Surrogate-model predictions for materials that may not exist

With ML-RPBE, we obtain for the (0001) face of Al3GaBi2Te6 (P31m) an adsorption energy of C by RPBE of 4.80 eV.
Calculations on amorphous Si68Sr17Ba15 oxynitride with 34% N with ML-r²SCAN with HSE06's shift (remark: a learned potential made the glass; this method failed a lab check) yield a predicted Tauc gap of 4.92 eV.
Calculations on a neutral S vacancy in Co8Cd7CrS16 (P-4) (S-rich) with ML-DFT-r2SCAN yield a formation energy of 3.16 eV.
Calculations on Cr2Nb3Ga4 (Fmmm) with ML-DFT-r2SCAN yield a predicted band gap of 0.00 eV.
Calculations on Ti2NiPdSn2 (Pm) with ML-DFT-r2SCAN yield an electron effective mass of 1.03 electron masses.
With ML-DFT-r2SCAN, we obtain for the Hf3W/amorphous ZrO2 interface (remark: a learned potential made the glass) a unrelaxed work of separation of 4.31 J/m².
Calculations on CuGaO2(01-12)/CaMg2N2(0001) with ML-r²SCAN+rVV10 with HSE06 band edges yield a valence offset (film less substrate) of -0.52 eV.
Calculations on Ag2SeO4 (silver(I) selenate) (Pnma) with ML-DFT-r2SCAN yield a static dielectric constant of 10.2.
Calculations on H in an interstitial position in In2SnO5 (Cmcm) with ML-DD-RSH-CAM (remark: further charges may be stable) yield a transition level above valence band (+1/0) of 4.26 eV.
With an ML model of a dielectric-dependent hybrid+SOC, we obtain for LaInO3/LaAlO3 on BiAl0.75Sc0.25O3(001) (remark: this method failed a lab check) an electron barrier from the first layer into the second of 0.37 eV.
With ML-r²SCAN+U, we obtain for AgMnF6 (I4/mmm) a predicted band gap of 0.47 eV.
Calculations on Ba6ScAg3Ir8Au2 (Imm2) with ML-DFT-r2SCAN yield a predicted band gap of 0.00 eV.
With ML-DFT-r2SCAN, we obtain for the (310) face of Ba2Mn3Zn5Co12Rh4 (I222) a surface energy of 1.42 J/m².
With ML-r²SCAN+rVV10 with HSE06 band edges, we obtain for a Ba self-interstitial in BaSr2As2 (P-3m1) (at the defect's most favorable μ limit) (remark: further charges may be stable) a formation energy with Fermi level in mid gap of 0.70 eV.
With ML-HSE06+SOC, we obtain for the Al0.4375Ga0.5625As–Zn0.5Mg0.5S0.875Se0.125 heterointerface, strained to In0.25Ga0.75As (110) (remark: this method failed a lab check) a hole barrier from the first layer into the second of 1.67 eV.
With ML-DD-r²SCANH with spin-orbit coupling, we obtain for CuPt3CrS5 (C2/m) a predicted band gap of 0.75 eV.
Calculations on SrCaSe2 (P63/mmc) with ML-r²SCAN+rVV10 yield a formation energy of -2.32 eV per atom.
Calculations on P21/m HfSe3(001) on Fm-3m SnTe(110) with ML-r²SCAN+rVV10 with HSE06 band edges yield a valence offset (film less substrate) of -0.93 eV.
With ML-r²SCAN, quasi-harmonic to first order, we obtain for Sr10Ca4Be6Pd3 (Cm) a mean linear thermal expansion at 300 K by r2SCAN of 17.6 10⁻⁶/K.
Calculations on the (10-10) face of InSc4N3 (P6_3/mmc) with ML-r²SCAN+rVV10 yield a work function of 3.07 eV.
Calculations on the (110) surface of Rh2ZnGa (Fm-3m) with ML-RPBE yield an adsorption energy of N by RPBE of 0.60 eV.
With ML-DFT-r2SCAN, we obtain for ScPd6Zn6 (P2/m) a plasma frequency of 4.68 eV.
Calculations on the (100) face of CsCl-type ZrIr with ML-DFT-r2SCAN yield a surface energy of 1.85 J/m².
With ML-DFT-r2SCAN, we obtain for PbWO5 (C2/c) an electronic permittivity by r2SCAN of 5.15.